Estimates for ideal, clean interfaces

CdTe (110) [F-43m] on top of Si₃N₄ (10-10) [P31c] / ML-r2SCAN+rVV10 / ideal work of separation: 0.8 J/m²
Ba₂ZnAs₂ (110) [Ibam] on top of AgScSe₂ (10-10) [P-3m1] / ML-r2SCAN+rVV10 / ideal work of separation: 0.8 J/m²
Ba (110) on La₂SiO₅ (100) / ML-r2SCAN+rVV10 (remark: this method failed a lab check: a work of adhesion's change between two substrates) / ideal work of separation: 0.8 J/m²
TaS₃ (10-1) [P2₁/m] on top of ScTaO₄ (010) [P2/c] / ML-r2SCAN+rVV10 (remark: this method failed a lab check: work of separation) / ideal work of separation: 0.3 J/m²
Y₅Si₃ (10-10) [P6₃/mcm] on top of SrCN₂ (11-20) [R-3m] / ML-r2SCAN+rVV10 (remark: this method failed a lab check: work of separation) / ideal work of separation: 1.1 J/m²
P63/m Nb3Se4(11-20) on I4/mmm In(101) / ML-r2SCAN+rVV10 / ideal work of separation: 0.8 J/m²
Fm-3m Cs2PbCl6(110) on I-42d CuGaS2(110) / ML-r2SCAN+rVV10 / ideal work of separation: 0.4 J/m²
Cr (111) [Im-3m] on top of ScB₂ (0001) [P6/mmm] / ML-r2SCAN+rVV10 / ideal work of separation: 5.6 J/m²
Fm-3m HfB12(110) on I4/mcm Nb5Si3(110) / ML-r2SCAN+rVV10 / ideal work of separation: 4.6 J/m²
Sr(111) on SnO(001) (litharge structure) / ML-r2SCAN+rVV10 (remark: this method failed a lab check: a work of adhesion's change between two substrates) / ideal work of separation: 0.6 J/m²
TiTe₂ (0001) [P-3m1] on top of ZnO (0001)B [P6₃mc] / ML-r2SCAN+rVV10 (remark: this method failed a lab check: work of separation) / ideal work of separation: 0.6 J/m²
La (001) on Al-ended Ti₂AlC (0001) / ML-r2SCAN+rVV10 (remark: this method has passed no lab check, and failed one on pairs that react) / ideal work of separation: 2 J/m²
InGaAs₂ (100) [P-4m2] [zincblende (110)] on top of PbS (100) [Fm-3m] / ML-r2SCAN+rVV10 / ideal work of separation: 0.4 J/m²
NdZn (100) [Pm-3m] on top of Ge (100) [Fd-3m] / ML-r2SCAN+rVV10 (remark: this method failed a lab check: work of separation) / ideal work of separation: 2.6 J/m²
Tb (0001) [P6₃/mmc] on top of CaIr₂P₂ (10-10) [P3₂21] / ML-r2SCAN+rVV10 (remark: this method failed a lab check: work of separation) / ideal work of separation: 3.1 J/m²
TaMoN (001) [P4/nmm] on top of LaPd₃ (111) [Pm-3m] / ML-r2SCAN+rVV10 / ideal work of separation: 1.9 J/m²
PtIn₂ (110) [Fm-3m] on top of Ag₂GeO₃ (011) [P2₁2₁2₁] / ML-r2SCAN+rVV10 (remark: this method failed a lab check: work of separation) / ideal work of separation: 1.9 J/m²
NiSi₂ (110) [Fm-3m] on top of Os (10-11) [P6₃/mmc] / ML-r2SCAN+rVV10 / ideal work of separation: 4.6 J/m²
InTe (100) [Fm-3m] on top of YRh₂ (100) [Fd-3m] / ML-r2SCAN+rVV10 / ideal work of separation: 2.3 J/m²
Ti₄O₅ (101) [I4/m] on top of W (111) [Im-3m] / ML-r2SCAN+rVV10 / ideal work of separation: 4.4 J/m²
RbDyO₂ (10-14) [R-3m] on top of RbO (011) [Immm] / ML-r2SCAN+rVV10 / ideal work of separation: 0.4 J/m²
YPd₃ (100) [Pm-3m] on top of Pd₃Sn (111) [Pm-3m] / ML-r2SCAN+rVV10 / ideal work of separation: 3 J/m²
Ti₅Al₂C₃ (0001) [R-3m] on top of MoTe₂ (0001) [P6₃/mmc] / ML-r2SCAN+rVV10 (remark: this method failed a lab check: work of separation) / ideal work of separation: 2.1 J/m²
P-3m1 NiTe2(0001) on Fm-3m Al(111) / ML-r2SCAN+rVV10 / ideal work of separation: 0.9 J/m²